These calculated values have been blurred a little, so none is exact.

Based on approximate HSE06, the binding energy (positive if they attract) (Fermi level at the valence band's top) for a complex of a fluorine atom occupying an oxygen lattice site and a fluorine atom occupying an oxygen lattice site in InGaZnO₄ (IGZO) (P2/m, modeled as an ordered alloy) is estimated at about -0.2 eV.
The short answer is that the approximate r²SCAN binding energy (positive if they attract) (P_Si(+1) + v_Si(0) → P_Si–v_Si(+1)) for P on Si's site next to a vacancy of Si in zinc-blende SiGe (F-43m, an ordered alloy) (remark: P_Si–v_Si(+1) can rearrange into a lower defect; P_Si–v_Si can rearrange into a lower defect; P_Si(+1) can rearrange into a lower defect) is about 0.15 eV.
Note on a complex of a zirconium atom occupying a gallium lattice site and an iron atom occupying a gallium lattice site in beta-gallium oxide (C2/m): binding energy (positive if they attract) (Fe_Ga(0) + Zr_Ga(+1) → Fe_Ga–Zr_Ga(+1)) with approximate r²SCAN is about 0.2 eV.
As for a complex of a gallium atom occupying a germanium lattice site and an aluminum atom occupying a germanium lattice site in tetragonal germanium dioxide, the binding energy (positive if they attract) (Al_Ge(0) + Ga_Ge(-1) → Al_Ge–Ga_Ge(-1)) with approximate HSE06 comes out at about 0.1 eV.
Going by approximate HSE06, the binding energy (positive if they attract) (Fermi level at the conduction band's bottom) for a complex of the lanthanum vacancy and an aluminum atom occupying a lanthanum lattice site in hexagonal lanthanum oxide (remark: Al_La–v_La can rearrange into a lower defect) should be -0.05 eV.
